Learned estimates of DFT results (not first-principles results):

Within ML-r2SCAN with HSE06 band edges, interstitial aluminum (Al_{i}) in aluminum antimonate (space group C2/m) (in the growth that favours it most) (remark: further charges may be stable) is found to have a defect formation energy at mid-gap of 1.94 eV.

Within ML-r²SCAN, a dilute Sn solute in Zr (space group P63/mmc) is found to have an impurity solution energy relative to its pure element of -1.29 eV.

Within ML-r2SCAN+rVV10, Si3Ag4SnTe8 (space group Pmmm) is found to have an unscreened plasma frequency of 2.40 eV.

Within ML-HSE06+SOC, the In0.8125Ga0.1875As0.6875P0.3125/GaAs0.375P0.25Sb0.375 heterojunction grown on GaAs(001) (remark: this method failed a lab check) is found to have a CBO (GaAs0.375P0.25Sb0.375 − In0.8125Ga0.1875As0.6875P0.3125) of 0.64 eV.

W12Pt3Zr3C16 (11-23) (space group R-3m) was studied in ML-r²SCAN, where its surface formation energy equals 2.78 J/m2.

Within ML-r2SCAN+rVV10, In2ZnSe3S (space group P1) is found to have an effective mass (holes) of 0.64 mₑ.

Within ML-r²SCAN, Ba7ThB6O18 (10-11) (space group R-3) is found to have a valence band maximum below the vacuum level of 4.40 eV.

Within ML-r²SCAN, the Cu(Ca) alloy at 650 K is found to have a ΔG_seg (bulk → GB) of -1.36 eV.